PdF2 (Pnma), (100) surface, from the bulk band edges
functional: ML-r²SCAN+rVV10
ionization potential: 6.87 eV

bismuth oxysulfide (Bi2O2S) (I4/mmm), O and S on each other's sites, charge: 0
functional: ML-r²SCAN
E_f (close antisite pair): 3.06 eV

gallium phosphide (GaP) (F-43m), Ga-on-P antisite (Ga_P), in the growth that favours it most
functional: ML-r²SCAN+rVV10 with HSE06 band edges
remark: further charges may be stable
defect formation energy with EF halfway between the VBM and CBM: 1.71 eV

strontium hafnium sulfide (SrHfS3) (Pnma), H interstitial (H_i)
functional: an ML model of the study of a defect (r²SCAN, against HSE06's band edges)
remark: further charges may be stable
E_form (mid-gap Fermi level, growth conditions favoring the defect): 0.89 eV

Gd6FeBi2 (10-10) (P-62m)
functional: ML-r²SCAN+rVV10
specific surface energy: 0.99 J/m2

Ba4ScInAl2Se10 (P2_1/c)
functional: ML-HSE
E_form: -1.72 eV/atom

MgCd2SeO6 (C2/c), at 300 K
functional: ML-r²SCAN
lattice thermal conductivity κ_pure of isotopically pure material: 4.4 W/m-K

I4/mmm In(101) on I-42d ZnSnP2(110)
functional: ML-r²SCAN+rVV10 with HSE06 band edges
remark: this method failed a lab check
ΦBn: 0.95 eV